Machine-learning estimates for real and hypothetical materials (not simulated directly).

We ran ML-r²SCAN on La₃Rh₂Fe₃ intermetallic (P4/nmm, #129) and found that its unscreened plasma energy of free electrons is 2.34 eV.

We ran ML-r²SCAN+U on Fe₁₂Bi₂O₂₁ (iron bismuth oxide) (P2/c, #13) and found that its lead of parallel spins over the best other order is -252 meV per magnetic atom.

We ran ML-r²SCAN on ScSbF8 (P21/m) and found that its strongest infrared line is 544 cm-1.

When MgCuAl (P-421m) is calculated with ML-r²SCAN, the interband ε2 (5 eV) is 3.47.

We ran ML-r²SCAN on La₂YGa₄As₃ (lanthanum yttrium gallium arsenide) (P4̄m2, #115) and found that its interband ε2 (5 eV) is 8.8.

When CsRbGeCl₂F₄ (P31m, #157) is calculated with ML-r²SCAN+rVV10, the electron mass (along c) is 0.64 m_e.

When Sr₃GaAlAg₂ intermetallic (Imm2, #44) is calculated with ML-r²SCAN, the sunlight absorbed by an opaque piece is 39.6 %.

When UO₂(HSO₄)₂ (P2₁/c, #14) is calculated with ML-r²SCAN shifted to the HSE06 gap, the onset of direct absorption at 10 per μm is 5.34 eV.

When ZrOPo (P4/nmm) is calculated with ML-r²SCAN+rVV10, the electron mass (along c) is 4.3 m_e.

When Ba₃Na₄Zn₂GeCl₁₀ (Pnma, #62) is calculated with ML-r²SCAN, the distance to the next conduction band is 0.01 eV.

When BeSe (F-43m) is calculated with ML-LAK, the density is 4.26 g/cm³.

When Ti₆C₃N₂ (C2/m, #12) is calculated with ML-r²SCAN, the Young's modulus is 412 GPa.